Properties predicted by machine learning for possibly hypothetical materials.

We ran ML-r2SCAN shifted to the HSE06 gap on Ba2Mg3O5 (Pmmm, #47) and found that its 589 nm absorption coefficient due to k-conserving transitions is 0.0 per μm.
When Ba9La6Al6Re2Tc2O35 (C2/m) is calculated with ML-r2SCAN, the volume is 13.5 Å³ per atom.
When ZrPtNiIn (F-43m) is calculated with ML-r2SCAN, the volume is 16.8 Å³ per atom.
When HoCoO3 (Pnma, #62) is calculated with ML-r2SCAN+U, the elastic stiffness constant C11 is 366 GPa.
When a cubic ZrN (100) contact on fergusonite GdNbO4 (110) is calculated with ML-r2SCAN+rVV10 with HSE06 band edges (remark: this method failed a lab check; 4f levels left out), the p-type Schottky barrier height is 4.56 eV.
When ZrVO4 (I41md, #109) is calculated with ML-r2SCAN+U, the effective electron mass in the c direction is 3.0 m_0.
We ran ML-r2SCAN+rVV10 on Sc3Zr4S7 (P-6, #174) and found that its DOS at the Fermi level (SOC included) is 0.300 per eV per atom.
We ran ML-r2SCAN on ordered AuGa1.5Al0.5 (P4/mmm, #123) and found that its unscreened free-electron (Drude) plasma energy is 7.65 eV.